These calculated values have been blurred a little, so none is exact

Q: What does approximate HSE06 give for La substituting for Hf in the first coordination shell of a single Al atom replacing Hf in polar orthorhombic HfO2 (remark: the host may rearrange around Al_Hf–La_Hf(+1); the host may rearrange around La_Hf(+1))?
A: The pair binding energy (Al_Hf(0) + La_Hf(+1) → Al_Hf–La_Hf(+1)) is 1.52 eV.

Task: estimate the approximate HSE06 result for La on the Al sublattice next to one Ti atom in place of a host Al atom in corundum (Al2O3).
Answer: binding energy (positive if they attract) (between neutral defects) -0.51 eV